Estimates for ideal, clean interfaces

Crystal, Functional, Remark, Work of separation [J/m²]
Fd-3m LaNi2(100) on Fm-3m ScS(100), surrogate r2SCAN+rVV10, -, 1.77
Fd-3m PrMg2(110) on F-43m TmNiSb(110), surrogate r2SCAN+rVV10, this method failed a lab check: work of separation, 2.14
Ta₃B₂(111) [P4/mbm] with a TmAu(100) [Pm3̄m] overlayer, surrogate r2SCAN+rVV10, -, 3.65
SiO₂(001) [P4₁2₁2] with a TbN(100) [Fm3̄m] overlayer, surrogate r2SCAN+rVV10, -, 2.91
InF₃(011̄2) [R3̄c] with a MoO₂(010) [P2₁/c] overlayer, surrogate r2SCAN+rVV10, this method failed a lab check: work of separation, 1.51
Fm-3m ScAs(100) on R-3m Ba3Nb2O8(01-12), surrogate r2SCAN+rVV10, this method failed a lab check: work of separation, 1.03
Al3Sc(111) on Si-ended RuSi(111) (caesium chloride structure), surrogate r2SCAN+rVV10, "this method has passed no lab check, and failed one on pairs that react", 2.57
NiSb₂(010) [Pnnm] with a LiPb(101̄1) [R3̄m] overlayer, surrogate r2SCAN+rVV10, -, 1.2
NiAl(110)/Al-ended 312 MAX-type Ti₃AlC₂(0001) interface, surrogate r2SCAN+rVV10, "this method has passed no lab check, and failed one on pairs that react", 2.85
Cmcm ScSi(010) on P63/mmc Tm(0001), surrogate r2SCAN+rVV10, -, 2.27
ZrPtGe(100) [Pnma] with an Au(111) [Fm3̄m] overlayer, surrogate r2SCAN+rVV10, -, 3.42
YSi₂(101̄1) [P6/mmm] with a TbHg(100) [Pm3̄m] overlayer, surrogate r2SCAN+rVV10, -, 2.32
HfW₂(111) [Fd3̄m] with a Co₂B(110) [I4/mcm] overlayer, surrogate r2SCAN+rVV10, -, 5.23
Pca21 ZrO2(110) on Ia-3 Dy2O3(110), surrogate r2SCAN+rVV10, -, 3.16
P₂O₅(100) [Pnma] with a TiAl(101) [P4/mmm] overlayer, surrogate r2SCAN+rVV10, this method failed a lab check: work of separation, 0.75
PtSn(101̄0) [P6₃/mmc] with a TiN(100) [Fm3̄m] overlayer, surrogate r2SCAN+rVV10, -, 0.99
AlN(112̄0) [P6₃mc] with a PrPt₂(110) [Fd3̄m] overlayer, surrogate r2SCAN+rVV10, this method failed a lab check: work of separation, 2.19
BeO(101̄0) [P6₃mc] with an InPS₄(100) [I4̄] overlayer, surrogate r2SCAN+rVV10, -, 0.25
MgO(100) [Fm3̄m] with a CuPN₂(101) [I4̄2d] overlayer, surrogate r2SCAN+rVV10, -, 1.1
W(100) [Im3̄m] with a SrPd₂(100) [Fd3̄m] overlayer, surrogate r2SCAN+rVV10, -, 3.61
PrH₂(110) [Fm3̄m] with a TaP(103) [I4₁md] overlayer, surrogate r2SCAN+rVV10, -, 1.73
Fm-3m NaBr(100) on Pnma SrHfO3(010), surrogate r2SCAN+rVV10, -, 1.06
Cu(111) on Al2SiO5(101) (andalusite structure), surrogate r2SCAN+rVV10, this method failed a lab check: a work of adhesion's change between two substrates, 0.88
P63/mmc Cr2AlC(0001) on P-3m1 CaZn2As2(0001), surrogate r2SCAN+rVV10, this method failed a lab check: work of separation, 2.62